ML-r2SCAN+rVV10 predicts that TaB2(10-11) [P6/mmm] on Cu2GeSe3(010) [Cc] (remark: this method failed a lab check) has an interfacial work of separation of 1.31 J m-2.
ML-r2SCAN meta-GGA gives the (001) face of V2Pd8Pt (C2/m, no. 12) a surface energy γ of 1.65 J m-2.
ML-HSE06 + SOC predicts that the junction between In0.1875Al0.625Ga0.1875As and GaAs, coherently strained to (001)-oriented InP (remark: this method failed a lab check) has a valence-band edge of In0.1875Al0.625Ga0.1875As above that of GaAs of -0.42 eV.
ML-r2SCAN+rVV10 and HSE06 gives C11H9NO2Se (Pmc21) an optical permittivity ε_opt of 3.11.
ML-r2SCAN, averaged at 300 K, over all directions gives CuHg2AlS4 (I-4, no. 82) a mean hole effective mass m_h* of 1.20 m₀.
ML-r2SCAN meta-GGA gives Mg3V21Cu16Os5W35 (P-1, no. 2) an estimated E_gap of 0.00 eV.
ML-r2SCAN meta-GGA gives LaTaTi4Mn2O12 (P-1, no. 2) a static dielectric constant κ of 32.3.
ML-r2SCAN meta-GGA gives largely disordered GaMo on amorphous Al2O3 (remark: a learned potential made the glass) a rigid work of separation of 1.13 J m-2.
ML-r2SCAN+rVV10 predicts that NbIr3(111) [Pm-3m] on W(100) [Im-3m] (remark: this method failed a lab check) has an interfacial work of separation of 5.71 J m-2.
ML-r2SCAN+rVV10 gives amorphous Ge13Ga21Se39Te27 (remark: a learned potential made the glass) a Young's modulus of 25.1 GPa.
ML-r2SCAN+rVV10 gives the (100) face of Ag3TaSe4 (P-43m, no. 215) an ionisation energy of 4.50 eV.
ML-r2SCAN meta-GGA predicts that YSeF (P4/nmm, no. 129) (remark: without LO-TO splitting) has a highest Γ-point phonon frequency of 343 cm^-1.